Estimated by a model fitted to DFT

* baddeleyite-type hafnia, Mn_Hf-Ta_Hf complex: ML-predicted HSE06 (remark: shallow levels aren't counted) (-/0) thermodynamic transition level above the valence band edge 2.53 eV
* 4H-silicon carbide, silicon-vacancy-assisted migration of silicon-site iron, +3 charge state: ML-predicted r²SCAN migration barrier 5.1 eV
* α-Al2O3 in R-3c, Mo on Al's site next to Si on O's site: ML-predicted HSE06 pairing energy for (Mo_Al-Si_O)^6+ from Mo_Al^2+ + Si_O^4+ (isolated defects minus complex) -1.81 eV
* zinc-blende gallium arsenide, complex formed by a boron dopant on a gallium site and a vanadium interstitial: surrogate HSE06 pairing energy for E_F at the CBM (isolated defects minus complex) 0.26 eV